Machine-learning estimates, not calculations

{"formula": "zinc-blende GaAs", "sg": "F-43m", "case": "Sn_Ga substitution next to strontium on the gallium site", "xc": "surrogate HSE06", "neutral complex dissociation energy [eV]": 1.53}
{"formula": "2H-WS2", "sg": "P63/mmc", "case": "complex of a fluorine interstitial and an extra, interstitial potassium atom", "xc": "ML-HSE06", "charge-conserving binding energy for F_i(-1) + K_i(+1) → F_i–K_i(0) [eV]": 0.64}
{"formula": "α-quartz SiO2", "case": "Mg on Si's site next to interstitial Be", "xc": "surrogate HSE06", "pair binding energy for a Fermi level at the conduction band's bottom [eV]": 0.89}
{"formula": "monoclinic Ga₂O₃", "case": "W on the Ga site adjacent to an interstitial vanadium atom", "xc": "ML-estimated HSE", "binding energy of the complex for W_Ga⁰ + vanadiumᵢ⁺ -> (W_Ga–vanadiumᵢ)⁺ (positive = bound) [eV]": 0.55}
{"formula": "bixbyite Y2O3", "case": "Sn on the Y sublattice directly beside substitutional La on the Y site", "xc": "ML-predicted HSE06", "fixed-charge binding energy for La_Y(0) + Sn_Y(-1) → La_Y–Sn_Y(-1) [eV]": 0.14}
{"formula": "wurtzite AlN", "case": "defect pair of vanadium in an interstitial position and an O atom occupying a N lattice site", "xc": "surrogate DFT-HSE06", "binding energy (positive if they attract) (O_N(+1) + vanadium_i(0) → O_N–vanadium_i(+1)) [eV]": 0.5}
{"formula": "zinc-blende BN", "case": "nearest-neighbor pair of a Si atom occupying a B site and P on the N site", "xc": "ML-estimated HSE06", "binding energy (positive if they attract) (P_N(0) + Si_B(-1) → P_N–Si_B(-1)) [eV]": 0.91}
{"formula": "rutile SnO2", "case": "Sc on the Sn sublattice immediately neighbouring Sc at a site normally held by Sn", "xc": "ML-HSE06", "defect-pair binding energy for Sc_Sn(-1) + Sc_Sn(-1) → Sc_Sn–Sc_Sn(-2) [eV]": -0.33}
{"formula": "monoclinic HfO2", "case": "nearest-neighbour configuration of an extra O atom between lattice sites and one Cr atom in an interstitial position", "xc": "estimated HSE06", "complex binding energy for total charge -2 [eV]": 0.4}
{"formula": "diamond cubic Si", "sg": "Fd-3m", "case": "Se on the Si sublattice in the first coordination shell of the Cl-on-Si substitution", "xc": "surrogate HSE06", "binding energy associated with Cl_Si(+2) + Se_Si(+1) → Cl_Si–Se_Si(+3) [eV]": 1.71}
{"formula": "β-Si3N4", "sg": "P63/m", "case": "complex of substitutional C on the N site and Mg substituting for Si at nearest-neighbour separation", "xc": "estimated HSE06", "binding energy (positive if they attract) (Fermi level at mid-gap) [eV]": -1.16}
{"formula": "α-Al2O3", "case": "Cl at a site normally held by O and substitutional Ge on the Al site on neighbouring sites", "xc": "ML-HSE06", "binding energy with pair and constituents neutral [eV]": 3.87}
{"formula": "bixbyite In2O3", "sg": "Ia-3", "case": "manganese on the indium site beside a C_O substitution", "xc": "estimated HSE06", "pair binding energy (C_O(+4) + Mn_In(0) → C_O–Mn_In(+4)) [eV]": 0.75}
{"formula": "zinc-blende GaSb", "sg": "F-43m", "case": "Hf_Ga-Si_Sb pair", "xc": "ML-predicted HSE06", "complex binding energy with E_F at mid-gap [eV]": 0.37}
{"formula": "crystalline InGaZnO4, with Ga and Zn ordered in rows", "case": "Zn vacancy in the first coordination shell of substitutional Se on the O site", "xc": "ML-HSE06", "binding energy, neutral complex from neutral partners [eV]": 2.97}
{"formula": "In0.5Ga0.5As, with In and Ga in alternate (001) planes (the real alloy is mostly random)", "case": "N on As's site next to Zr on Ga's site", "xc": "estimated HSE06", "binding energy, neutral complex from neutral partners [eV]": 0.31}
{"formula": "Cu2O", "sg": "Pn-3m", "case": "Sc on Cu's site next to interstitial Li", "xc": "ML-predicted HSE06", "binding energy for Sc_Cu(0) + Li_i(+1) → Sc_Cu–Li_i(+1) [eV]": 0.27}
{"formula": "bulk 2H-MoS2", "case": "Mn_Mo-Sc_Mo complex", "xc": "ML-predicted HSE06", "binding energy (positive if they attract) (Mn_Mo(0) + Sc_Mo(-1) → Mn_Mo–Sc_Mo(-1)) [eV]": 0.64}
{"formula": "wurtzite ZnO", "case": "Zr on Zn's site next to interstitial C", "xc": "ML-HSE06", "association energy for Zr_Zn(+2) + C_i(+1) → Zr_Zn–C_i(+3) [eV]": -0.94}
{"formula": "zinc-blende AlAs", "sg": "F-43m", "case": "Si_As-C_i pair", "xc": "surrogate HSE06", "binding energy, neutral complex from neutral partners [eV]": 1.5}
{"formula": "rhombohedral perovskite LaAlO3", "case": "one Na atom in place of a host Al atom and substitutional Ga on the La site on neighbouring sites", "xc": "estimated HSE06", "complex binding energy for total charge -2 [eV]": 0.65}
{"formula": "tetragonal SrTiO3", "sg": "I4/mcm", "case": "one Ba atom in place of a host Ti atom and Cr at an interstitial site on neighbouring sites", "xc": "ML-HSE06", "binding energy (positive if they attract) (Fermi level at the host's own trapped hole's level) [eV]": 0.17}
{"formula": "zinc-blende InP", "case": "La on the In sublattice in the first coordination shell of the B-on-In substitution", "xc": "estimated HSE06", "binding energy of the neutral pair [eV]": 0.25}
{"formula": "anatase TiO2", "case": "Ga_Ti-Lu_Ti pair", "xc": "ML-HSE06", "pair binding energy at total charge 0 [eV]": 0.59}
{"formula": "4H-SiC", "sg": "P63mc", "case": "vacancy of Si next to interstitial vanadium (V, which isn't a vacancy)", "xc": "ML-predicted HSE06", "binding energy (positive if they attract) (v_Si(0) + vanadium_i(+2) → v_Si–vanadium_i(+2)) [eV]": 3.87}
{"formula": "HfZrO4", "sg": "Pc", "case": "first-neighbour pair formed by the H interstitial and Li substituting for Zr, an ordered alloy", "xc": "ML-estimated HSE06", "neutral-state association energy [eV]": 5.15}
{"formula": "zinc-blende SiGe", "sg": "F-43m", "case": "P_Ge substitutional defect as a nearest neighbour of an extra Ni atom between lattice sites, an ordered alloy", "xc": "ML-estimated HSE06", "fixed-charge binding energy (q = +1) [eV]": 0.06}
{"formula": "HfSiO4", "sg": "I41/amd", "case": "In in place of one Si atom beside Al on the Hf site", "xc": "estimated HSE06", "binding energy associated with Al_Hf(-1) + In_Si(-1) → Al_Hf–In_Si(-2) [eV]": 0.08}
{"formula": "fluorite CeO2", "case": "H_i interstitial beside substitutional niobium on the cerium sublattice", "xc": "ML-HSE06", "pair binding energy for a Fermi level at mid-gap [eV]": 0.38}
{"formula": "rutile GeO2", "sg": "P42/mnm", "case": "Si on O's site next to interstitial Fe", "xc": "ML-estimated HSE06", "energy gain upon Si_O(0) + Fe_i(+2) → Si_O–Fe_i(+2) [eV]": 1.67}
{"formula": "zircon (ZrSiO4)", "case": "Ag_Si-Si_i pair", "xc": "ML-HSE06", "binding energy when E_F lies at mid-gap [eV]": 4.85}
{"formula": "zinc-blende CdTe", "case": "Re_Cd-V_Te pair", "xc": "ML-predicted HSE06", "energy lowering upon pairing, Re_Cd(0) + v_Te(+2) → Re_Cd–v_Te(+2) [eV]": 0.22}